Estimates from a network trained on simulations for known or invented materials:

With ML-r2SCAN with HSE06's shift, we obtain for amorphous La2O3–ZrO2–SiO2 (32.5 mol% La2O3, 54.3 mol% ZrO2, 13.2 mol% SiO2) (remark: a learned potential made the glass; this method failed a lab check) a predicted Eg (Tauc) of 5.3 eV.
Calculations on amorphous ZrO2–ZnO–Ta2O5 (47.4 mol% ZrO2, 37 mol% ZnO, 15.6 mol% Ta2O5) with ML-r2SCAN with HSE06's shift (remark: a learned potential made the glass; this method failed a lab check) yield a predicted Eg (Tauc) of 4.8 eV.
With ML-r2SCAN with HSE06's shift, we obtain for amorphous Te73S16Sn11 (remark: a learned potential made the glass; this method failed a lab check) a predicted Eg (Tauc) of 0.4 eV.
With ML-r2SCAN with HSE06's shift, we obtain for amorphous HfO2-ZrO2-Lu2O3 (molar ratio 88.2:9.2:2.6) (remark: a learned potential made the glass; this method failed a lab check) a predicted Eg (Tauc) of 5.4 eV.